Surrogate-model predictions

NaCoSO<sub>4</sub> in R-3, #148 by ML-r2SCAN+U -> m* of holes parallel to the (001) plane 7.7 mₑ